Machine-learning estimates, not calculations

| compound | space group | case | functional | result |
|---|---|---|---|---|
| cubic carbon (C) | Fd3̄m | N–Si complex (NC–SiC) | ML-estimated HSE | E_bind (p-type limit, EF = Ev, energy cost of separating the pair) 1.14 eV |
| zinc-blende InP | F-43m | S on P's site next to Zr on In's site | ML-predicted HSE | E_bind (neutral pair from neutral constituents, energy cost of separating the pair) -0.3 eV |
| hexagonal germanium dioxide | - | S–Si complex (SO–SiGe) | estimated HSE | E_bind (S_O⁺ + Si_Ge⁰ ⇌ (S_O–Si_Ge)⁺, energy cost of separating the pair) -0.21 eV |
| 2H-WS2 | P63/mmc | Mo on W's site next to interstitial Cu | ML-predicted HSE | E_bind (Mo_W⁰ + Cuᵢ⁰ ⇌ (Mo_W–Cuᵢ)⁰, energy cost of separating the pair) 0 eV |
| HfO2 | Pca21 | Cd on Hf's site next to Ta on Hf's site | ML-HSE | E_bind (Cd_Hf²⁻ + Ta_Hf³⁻ ⇌ (Cd_Hf–Ta_Hf)⁵⁻, energy cost of separating the pair) -0.6 eV |
| germanium-I | - | I–Na complex (I_Ge–Naᵢ) | ML-estimated HSE | E_bind (p-type limit, EF = Ev, energy cost of separating the pair) -0.56 eV |
| Si2N2O | Cmc21 | F on N's site next to Ga on Si's site | estimated HSE | E_bind (EF = Ev + Eg/2, energy cost of separating the pair) 1.68 eV |
| 4H-SiC | P63mc | Al on Si's site next to Fe on C's site | ML-HSE | E_bind (Al_Si⁻ + Fe_C⁻ ⇌ (Al_Si–Fe_C)²⁻, energy cost of separating the pair) -0.48 eV |
| 2H-molybdenum disulfide | P6₃/mmc | Ge–Sn complex (GeMo–SnMo) | estimated HSE | E_bind (Ge_Mo⁻ + Sn_Mo⁻ ⇌ (Ge_Mo–Sn_Mo)²⁻, energy cost of separating the pair) -0.03 eV |
| CuAu-I ordered In₀.₅Ga₀.₅As | P4̄m2 | Mg–K complex (Mg_Ga–Kᵢ), ordered mixed crystal | ML-estimated HSE | E_bind (p-type limit, EF = Ev, energy cost of separating the pair) 0.4 eV |
| zinc-blende gallium phosphide | - | Cu–O complex (CuGa–OP) | ML-estimated HSE | E_bind (EF = Ev + Eg/2, energy cost of separating the pair) 1.55 eV |
| zircon (ZrSiO₄) | - | Mg–Mn complex (Mg_Si–Mnᵢ) | ML-estimated HSE | E_bind (Mg_Si²⁻ + Mnᵢ³⁺ ⇌ (Mg_Si–Mnᵢ)⁺, energy cost of separating the pair) 3.36 eV |
| zircon-type hafnium silicate | - | In–Zn complex (InSi–ZnSi) | surrogate HSE | E_bind (In_Si⁰ + Zn_Si⁺ ⇌ (In_Si–Zn_Si)⁺, energy cost of separating the pair) 0.52 eV |
| β-Ga2O3 | C2/m | As on O's site next to Cl on O's site | ML-predicted HSE | E_bind (neutral pair from neutral constituents, energy cost of separating the pair) 2.05 eV |
| B4 zinc oxide | - | Li–C complex (Li_Zn–Cᵢ) | estimated HSE | E_bind (Li_Zn⁻ + Cᵢ⁰ ⇌ (Li_Zn–Cᵢ)⁻, energy cost of separating the pair) 0.55 eV |
| zinc-blende gallium antimonide | - | Cl–Ga complex (Clᵢ–Gaᵢ) | surrogate HSE | E_bind (p-type limit, EF = Ev, energy cost of separating the pair) 0.36 eV |
| monoclinic zirconia | - | Si–Cl complex (Si_Zr–Clᵢ) | ML-estimated HSE | E_bind (Si_Zr⁰ + Clᵢ⁺ ⇌ (Si_Zr–Clᵢ)⁺, energy cost of separating the pair) 1.05 eV |
| wurtzite GaN | P63mc | interstitial Be next to interstitial Cl | estimated HSE | E_bind (Beᵢ²⁺ + Clᵢ⁺ ⇌ (Beᵢ–Clᵢ)³⁺, energy cost of separating the pair) -0.51 eV |
| monoclinic IGZO (InGaZnO₄) | P2/m | Be–Te complex (BeZn–TeO), ordered mixed crystal | ML-predicted HSE | E_bind (EF = Ev + Eg/2, energy cost of separating the pair) 0.66 eV |
| bixbyite In2O3 | Ia-3 | C on O's site next to interstitial Ni | ML-HSE | E_bind (neutral pair from neutral constituents, energy cost of separating the pair) 1.16 eV |
| wurtzite aluminum nitride | - | Be–Mo complex (BeAl–MoAl) | ML-HSE | E_bind (Be_Al⁻ + Mo_Al⁻ ⇌ (Be_Al–Mo_Al)²⁻, energy cost of separating the pair) -0.32 eV |
| diamond cubic silicon | Fd3̄m | Fe–Si complex (Feᵢ–Siᵢ) | surrogate HSE | E_bind (Feᵢ⁰ + Siᵢ⁻ ⇌ (Feᵢ–Siᵢ)⁻, energy cost of separating the pair) 1.55 eV |
| theta-Al2O3 | C2/m | Ta on Al's site next to a vacancy of O | ML-estimated HSE | E_bind (n-type limit, EF = Ec, energy cost of separating the pair) 1.94 eV |
| low quartz (silica) | - | B–C complex (B_Si–Cᵢ) | estimated HSE | E_bind (B_Si⁻ + Cᵢ⁰ ⇌ (B_Si–Cᵢ)⁻, energy cost of separating the pair) 1.03 eV |